Every entry in this file is a machine-learned estimate of what the listed functional would return, not a calculated or measured result. Some random noise has been added.

The binding energy of the complex for neutral pair from neutral constituents (> 0 is attractive) that ML-predicted HSE06 assigns to a pair made of a missing Si atom and Ru on the Si site in zinc blende Si₀.₅Ge₀.₅ (ordered arrangement of the alloy atoms) is 0.6 eV.
The ML-predicted HSE06 result for the association energy (positive means attraction) for neutral pair from neutral constituents of the Mn_{i}–Mo_{i} pair in cubic gallium arsenide is 2.0 eV.
System: an interface between a-AlLaO3 and Ge (001) containing substitutional B (remark: an idealized interface; a learned potential made the glass); functional: ML-predicted r2SCAN; segregation energy (negative when the best interface site is more stable than a site inside the semiconductor): -1.7 eV.
For reference, the ML-predicted HSE06 interstitial binding energy (relative to the existing neutral cluster and a distant neutral interstitial, positive if bound) for one Fe atom in an interstitial position trapped by the InV complex in diamond cubic silicon is 2.18 eV.
